A fitted model's guesses for possibly hypothetical materials (not simulated directly)

[ML-DFT (r2SCAN)] AlPt4Si7 (space group P-1), Al–Si antisite pair, charge: 0: energy to exchange two nearby atoms = -0.07 eV
[ML-hybrid DFT (HSE06)] Sr5(BO3)3F (space group Pnma): electronic permittivity = 2.71